A machine-learned model estimated all of the following values to approximate the stated functional; they are not calculations or measurements. Some random noise has been added.

Turning to the Ti_i defect placed at the Zr2Cu-on-Si(001) interface (remark: an idealized interface), the ML-r2SCAN bulk-to-interface segregation energy amounts to -1.9 eV.
When a layer of Ag(111) on a substrate of Ta-ended tungsten carbide-type TaN(10-11) with 5.3 atoms of O per square nanometre sandwiched between them (remark: this method has passed no lab check, and failed one on pairs that react) is treated with ML-r2SCAN+rVV10, the relaxed separation energy per unit area is 1.2 J/m2.
For Rh(111) on Ga2O3(100) (β-gallia structure) with 0.33 ML of B between them (remark: this method failed a lab check: a work of adhesion's change between two substrates), the work of separation (relaxed, with the impurity staying on whichever surface gives the lower energy) at the ML-r2SCAN+rVV10 level of theory is 1.5 J/m².
In ML-r2SCAN+rVV10, the relaxed film-substrate work of separation associated with a layer of Rh(111) on a substrate of monazite-type LaPO4(010) with 10.4 H atoms per square nanometre sandwiched between them (remark: this method failed a lab check: a work of adhesion's change between two substrates) is 0.65 J/m2.
For a system consisting of one N atom in place of a host Si atom placed at the Ti (hcp)-on-SiGe(110) interface (remark: an idealized interface), the ML-r2SCAN best-site segregation energy is -3.5 eV.
